Estimates for ideal, clean interfaces

Nb₃Au(100) [Pm3̄n] covered by TbHg(100) [Pm3̄m] | ML-estimated r2SCAN+rVV10 | interfacial work of separation 3.41 J m-2
ZrGeO₄(112) [I4₁/a] covered by Ti₂N(110) [P4₂/mnm] | ML-estimated r2SCAN+rVV10 (remark: this method failed a lab check: work of separation) | interfacial work of separation 3.63 J m-2
I4/m Ti5Te4(100) on P-6m2 TaN(11-20) | ML-estimated r2SCAN+rVV10 | interfacial work of separation 1.56 J m-2
Fe₃Al(100) [Fm3̄m] covered by TaO₂(110) [P4₂/mnm] | ML-estimated r2SCAN+rVV10 | interfacial work of separation 2.75 J m-2
Ti₂GaC(0001) [P6₃/mmc] covered by TaIr₃(111) [Pm3̄m] | ML-estimated r2SCAN+rVV10 | interfacial work of separation 5.62 J m-2
InTe(100) [Fm3̄m] covered by As(0001) [R3̄m] | ML-estimated r2SCAN+rVV10 | interfacial work of separation 0.35 J m-2
Pm-3m RuAl(110) on R-3 Ba2BiSbO6(11-20) | ML-estimated r2SCAN+rVV10 (remark: this method failed a lab check: work of separation) | interfacial work of separation 2.38 J m-2
Ca₃PN(100) [Pm3̄m] covered by BaSnO₃(100) [Pm3̄m] | ML-estimated r2SCAN+rVV10 | interfacial work of separation 2.36 J m-2
CuZn(110)/Ti-terminated Ti₂GaC(0001) interface | ML-estimated r2SCAN+rVV10 (remark: this method has passed no lab check, and failed one on pairs that react) | interfacial work of separation 3.96 J m-2
Na₂Te(111) [Fm3̄m] covered by Li(110) [Im3̄m] | ML-estimated r2SCAN+rVV10 (remark: this method failed a lab check: work of separation) | interfacial work of separation 0.39 J m-2
BiFeO₃(112̄0) [R3c] covered by CeO₂(110) [Fm3̄m] | ML-estimated r2SCAN+rVV10 | interfacial work of separation 1.83 J m-2
ZnIn₂Se₄(100) [I4̄] covered by CuAu₃(110) [Pm3̄m] | ML-estimated r2SCAN+rVV10 (remark: this method failed a lab check: work of separation) | interfacial work of separation 1.08 J m-2